Surrogate-model predictions

- wurtzite GaN (space group P63mc), In_Ga-Nb_Ga pair: estimated HSE06 (remark: shallow levels aren't counted) +1/0 thermodynamic level (from VBM) 2.72 eV
- HfO2 (space group Pca21), Al on Hf's site next to P on O's site: surrogate HSE06 binding energy for Al_Hf(-1) + P_O(+7) → Al_Hf–P_O(+6) 3.49 eV
- 4H-SiC, Fe_int in the +1 charge state: ML-estimated r2SCAN kinetic barrier to long-range diffusion 2.35 eV